Surrogate-model predictions

Formula & Functional & Remark & Work of separation W_sep [J/m²] \\
\hline
hexagonal La(0001) with a MoSi₂(001) overlayer & ML-r²SCAN+rVV10 & - & 3.37 \\
Zn(0001) on a baddeleyite-type ZrO₂(111) substrate & ML-r²SCAN+rVV10 & this method failed a lab check: a work of adhesion's change between two substrates & 0.75 \\
Rb₂Se(110) with a Mg₂SiO₄(010) overlayer & ML-r²SCAN+rVV10 & - & 0.9 \\
HfSe₂(0001) with a BaPd(010) overlayer & ML-r²SCAN+rVV10 & this method failed a lab check: work of separation & 1 \\
Pnma NiGe(001) on Pm-3m TmMg(110) & ML-r²SCAN+rVV10 & - & 2.99 \\
IrF₃(011̄2) with a Nb₅Se₄(100) overlayer & ML-r²SCAN+rVV10 & this method failed a lab check: work of separation & 1.32 \\
TiTe₂(0001) with a Hf₂Si(101) overlayer & ML-r²SCAN+rVV10 & - & 1.42 \\
SiO₂(001) (I4̄2d) with a ScTaO₄(010) overlayer & ML-r²SCAN+rVV10 & - & 2.6 \\
Pt(111) with an YbPd(110) overlayer & ML-r²SCAN+rVV10 & - & 3.55 \\
hexagonal CdS(101̄0) with a PtGe₂(101) overlayer & ML-r²SCAN+rVV10 & this method failed a lab check: work of separation & 0.92 \\
CuAlS₂(101) with an OsP₂(001) overlayer & ML-r²SCAN+rVV10 & - & 1.45 \\
MoB₂(101̄1) with a Li(110) overlayer & ML-r²SCAN+rVV10 & - & 3.21 \\
Im-3m Nb(111) on P-421m BaS3(100) & ML-r²SCAN+rVV10 & this method failed a lab check: work of separation & 4.05 \\
Ag₂F(101̄0) with a PtCoO₂(0001) overlayer & ML-r²SCAN+rVV10 & - & 2.87 \\
CaMg₂Sb₂(0001) with a trigonal SiO₂(101̄1) overlayer & ML-r²SCAN+rVV10 & - & 1.83 \\
P4/nmm SmSF(001) on P63/mmc Li3As(10-10) & ML-r²SCAN+rVV10 & - & 0.56 \\